Machine-learning estimates, not calculations

Task: estimate the estimated hybrid DFT (HSE06) result for H in an interstitial position next to vanadium in an interstitial position in monoclinic hafnium oxide (P2$_{1}$/c, No. 14).
Answer: binding energy (positive if they attract) (between neutral defects) 2.4 eV